Estimates for ideal, clean interfaces

| Compound | Method | Remark | Ideal work of separation [J/m²] |
|---|---|---|---|
| VRh3(111) (Pm-3m)/GdGaO3(110) (Pnma) | ML-predicted r2SCAN+rVV10 | this method failed a lab check: work of separation | 2.16 |
| HfGe2(021) (Cmcm)/Nb3Ge(100) (Pm-3n) | ML-predicted r2SCAN+rVV10 | - | 3.23 |
| Zr5Ge3(10-10) (P63/mcm)/LiPd(10-10) (P-6m2) | ML-predicted r2SCAN+rVV10 | - | 3.49 |
| NbO(100) (Pm-3m)/ZrCoBi(110) (F-43m) | ML-predicted r2SCAN+rVV10 | this method failed a lab check: work of separation | 2.8 |
| P63/mmc Tc(10-10) on Pnma SrRuO3(010) | ML-predicted r2SCAN+rVV10 | - | 3.98 |
| Ta3AlC2(0001) (P63/mmc)/K2O(111) (Fm-3m) | ML-predicted r2SCAN+rVV10 | this method failed a lab check: work of separation | 0.86 |
| Zr(0001) on MgGa2O4(001) (spinel structure) | ML-predicted r2SCAN+rVV10 | this method failed a lab check: a work of adhesion's change between two substrates | 2.37 |
| MoGe2(100) (Pnma)/Ga2O3(0001) (R-3c) | ML-predicted r2SCAN+rVV10 | this method failed a lab check: work of separation | 1.25 |
| Ti2AlN(0001) (P63/mmc)/Li3Sb(111) (Fm-3m) | ML-predicted r2SCAN+rVV10 | this method failed a lab check: work of separation | 1.61 |
| ScPt(111) (Pm-3m)/InP(110) (F-43m) | ML-predicted r2SCAN+rVV10 | this method failed a lab check: work of separation | 1.93 |
| Pb(001) in contact with PtCoO2(11−20) | ML-predicted r2SCAN+rVV10 | this method has passed no lab check, and failed one on pairs that react | 1.65 |
| P63/mmc CuS(0001) on P63mc GaN(0001)B | ML-predicted r2SCAN+rVV10 | this method failed a lab check: work of separation | 2.22 |
| LaCuO2(01-12) (R-3m)/La2O2Te(101) (I4/mmm) | ML-predicted r2SCAN+rVV10 | - | 0.75 |
| YSi(010) (Cmcm)/SrMg2As2(0001) (P-3m1) | ML-predicted r2SCAN+rVV10 | this method failed a lab check: work of separation | 1.41 |
| K2Se(110) (Fm-3m)/Rb2S(110) (Fm-3m) | ML-predicted r2SCAN+rVV10 | - | 0.66 |
| MoP(0001) (P-6m2)/SrZrO3(100) (Pm-3m) | ML-predicted r2SCAN+rVV10 | this method failed a lab check: work of separation | 2.45 |
| Cu3Au(111) in contact with B-ended Ta2B(001) | ML-predicted r2SCAN+rVV10 | this method has passed no lab check, and failed one on pairs that react | 3.41 |
| PtSi(101) (Pnma)/TaIr3(110) (Pm-3m) | ML-predicted r2SCAN+rVV10 | - | 4.6 |
| PtGeSe(010) (Pca21)/Ba2BiSbO6(01-12) (R-3) | ML-predicted r2SCAN+rVV10 | - | 0.58 |
| MgF2(110) (P42/mnm)/FeSi(100) (P213) | ML-predicted r2SCAN+rVV10 | - | 0.71 |
| MoO2(100) (P42/mnm)/TaN(10-10) (P-6m2) | ML-predicted r2SCAN+rVV10 | - | 1.43 |
| BaS3(001) (P-421m)/Ag2O(100) (Pn-3m) | ML-predicted r2SCAN+rVV10 | - | 1.01 |
| P6/mmm BaAg5(10-10) on Fm-3m ScN(100) | ML-predicted r2SCAN+rVV10 | this method failed a lab check: work of separation | 0.94 |
| P63/mmc Os(0001) on Pnma GeS(100) | ML-predicted r2SCAN+rVV10 | this method failed a lab check: work of separation | 1.72 |